Surrogate-model predictions

estimated HSE06 run on α-aluminum oxide, Cu-vacancy pair (Cu_i–V_O) finished: binding energy (positive if they attract) (Fermi level at the conduction band's bottom) = 2.46 eV
ML-HSE06 run on diamond (carbon), Bi-Al pair (BiC–AlC) finished: binding energy (positive if they attract) (Al_C(-1) + Bi_C(0) → Al_C–Bi_C(-1)) = 0.17 eV
ML-estimated HSE06 run on w-aluminum nitride, Ta-Li pair (TaAl–LiAl) finished: binding energy (positive if they attract) (Li_Al(-2) + Ta_Al(+1) → Li_Al–Ta_Al(-1)) = 1.38 eV
surrogate HSE06 run on zircon-type ZrSiO4, C-Be pair (CZr–BeZr) finished: binding energy (positive if they attract) (Be_Zr(0) + C_Zr(0) → Be_Zr–C_Zr(0)) = 1.42 eV
estimated HSE06 run on anatase (titania), Li-C pair (Li_i–C_i) finished: binding energy (positive if they attract) (Fermi level at the conduction band's bottom) = 0.35 eV
surrogate HSE06 run on alpha-quartz SiO2 (P3221), Te on O's site next to interstitial K finished: binding energy (positive if they attract) (Te_O(+1) + K_i(+1) → Te_O–K_i(+2)) = -0.53 eV
ML-HSE06 run on cubic indium(III) oxide, Sn-Ba pair (SnIn–BaIn) finished: binding energy (positive if they attract) (Ba_In(-1) + Sn_In(+1) → Ba_In–Sn_In(0)) = 0.49 eV
estimated HSE06 run on wurtzite GaN (P63mc), In on Ga's site next to P on Ga's site finished: binding energy (positive if they attract) (In_Ga(0) + P_Ga(+2) → In_Ga–P_Ga(+2)) = 0.11 eV
ML-HSE06 run on zinc-blende InP (F-43m), Ga on P's site next to K on In's site finished: binding energy (positive if they attract) (Ga_P(+1) + K_In(-2) → Ga_P–K_In(-1)) = 1.18 eV
ML-estimated HSE06 run on 2H-tungsten diselenide, P-Ag pair (PSe–AgW) finished: binding energy (positive if they attract) (Ag_W(-1) + P_Se(-1) → Ag_W–P_Se(-2)) = -0.02 eV
surrogate HSE06 run on IGZO (P2/m), F-Si pair (F_i–Si_In), chemically ordered alloy finished: binding energy (positive if they attract) (between neutral defects) = 2.64 eV
surrogate HSE06 run on diamond cubic Si (Fd-3m), interstitial Cl next to interstitial O finished: binding energy (positive if they attract) (Cl_i(+1) + O_i(0) → Cl_i–O_i(+1)) = 0.72 eV
ML-estimated HSE06 run on monoclinic hafnia (P21/c), complex formed by an interstitial vanadium atom and an interstitial Li atom finished: binding energy (positive if they attract) (Li_i(-1) + vanadium_i(-1) → Li_i–vanadium_i(-2)) = 0.53 eV
ML-predicted HSE06 run on zircon-type hafnium orthosilicate, In-Al pair (InHf–AlSi) finished: binding energy (positive if they attract) (Fermi level at the conduction band's bottom) = -0.33 eV
ML-predicted HSE06 run on CuAu-I ordered In0.5Ga0.5As (P-4m2), Ni-Cu pair (NiIn–CuIn), chemically ordered alloy finished: binding energy (positive if they attract) (Cu_In(0) + Ni_In(0) → Cu_In–Ni_In(0)) = 0.18 eV
estimated HSE06 run on zinc-blende CdTe (F-43m), Ti on Cd's site next to interstitial Cu finished: binding energy (positive if they attract) (between neutral defects) = 0.24 eV
ML-HSE06 run on 2H-molybdenum disulphide (P63/mmc), Li-vacancy pair (Li_i–V_S) finished: binding energy (positive if they attract) (v_S(-2) + Li_i(+1) → v_S–Li_i(-1)) = 1.3 eV
ML-HSE06 run on 4H-silicon carbide, Fe-Cl pair (Fe_i–Cl_C) finished: binding energy (positive if they attract) (Cl_C(0) + Fe_i(0) → Cl_C–Fe_i(0)) = 1.04 eV
ML-estimated HSE06 run on cubic yttria, Se-Ge pair (SeO–GeY) finished: binding energy (positive if they attract) (Ge_Y(+1) + Se_O(+2) → Ge_Y–Se_O(+3)) = 0.9 eV
ML-predicted HSE06 run on zinc-blende Si0.5Ge0.5 (F-43m), Sn-Ni pair (SnGe–NiSi), chemically ordered alloy finished: binding energy (positive if they attract) (Ni_Si(+1) + Sn_Ge(0) → Ni_Si–Sn_Ge(+1)) = 0.23 eV
surrogate HSE06 run on β-gallium(III) oxide (C2/m), Zr-Zr pair (ZrGa–ZrGa) finished: binding energy (positive if they attract) (Zr_Ga(+1) + Zr_Ga(+1) → Zr_Ga–Zr_Ga(+2)) = -0.31 eV
ML-estimated HSE06 run on wurtzite zinc(II) oxide, Zn-In pair (Zn_i–In_Zn) finished: binding energy (positive if they attract) (In_Zn(+1) + Zn_i(+2) + 2 e⁻ → In_Zn–Zn_i(+1)) = -0.5 eV
ML-estimated HSE06 run on sphalerite (zinc sulphide), H-Mo pair (H_i–Mo_Zn) finished: binding energy (positive if they attract) (between neutral defects) = 1.5 eV
ML-estimated HSE06 run on c-boron nitride, Cl-Sc pair (Cl_i–Sc_B) finished: binding energy (positive if they attract) (Fermi level at the valence band's top) = 0.72 eV
ML-HSE06 run on monoclinic ZrO2 (P21/c), Ba on Zr's site next to interstitial Be finished: binding energy (positive if they attract) (Ba_Zr(-2) + Be_i(+2) → Ba_Zr–Be_i(0)) = 1.21 eV
surrogate HSE06 run on germanium-I, O-In pair (OGe–InGe) finished: binding energy (positive if they attract) (between neutral defects) = 1.75 eV
surrogate HSE06 run on ordered Hf0.5Zr0.5O2 (Pc), H-Fe pair (H_i–Fe_i), chemically ordered alloy finished: binding energy (positive if they attract) (between neutral defects) = 1.51 eV
surrogate HSE06 run on beta-silicon nitride (P63/m), N-P pair (N_i–P_N) finished: binding energy (positive if they attract) (between neutral defects) = 1.43 eV
ML-predicted HSE06 run on cubic calcium fluoride, vacancy-Be pair (VCa–BeCa) finished: binding energy (positive if they attract) (Be_Ca(-2) + v_Ca(-2) → Be_Ca–v_Ca(-4)) = -0.98 eV
estimated HSE06 run on rutile stannic oxide, Ta-C pair (TaSn–CO) finished: binding energy (positive if they attract) (Fermi level at mid-gap) = -0.79 eV